Machine-learning estimates, not calculations

LiF(100) [Fm-3m] covered by NaLuS2(10-14) [R-3m] | estimated r2SCAN+rVV10 | W_sep 0.46 J m-2
ScPdSb(100) [F-43m] covered by MoB(001) [I41/amd] | estimated r2SCAN+rVV10 (remark: this method failed a lab check: work of separation) | W_sep 2.18 J m-2
Bi2Te3(0001) [R-3m] covered by Pr2O2S(0001) [P-3m1] | estimated r2SCAN+rVV10 | W_sep 0.35 J m-2
TiSe2(0001) [P-3m1] covered by CoSi(111) [P213] | estimated r2SCAN+rVV10 | W_sep 1.94 J m-2
Pb(001) on a CrB-type NbB(010) substrate | estimated r2SCAN+rVV10 (remark: this method has passed no lab check, and failed one on pairs that react) | W_sep 2.16 J m-2
NbN(10-12) [P-6m2] covered by Ni3P(110) [I-4] | estimated r2SCAN+rVV10 | W_sep 3.63 J m-2
BiGaO3(001) [Pcca] covered by RuO2(100) [P42/mnm] | estimated r2SCAN+rVV10 (remark: this method failed a lab check: work of separation) | W_sep 1.16 J m-2
NaCl(100) [Fm-3m] covered by YScO3(001) [Pnma] | estimated r2SCAN+rVV10 | W_sep 0.62 J m-2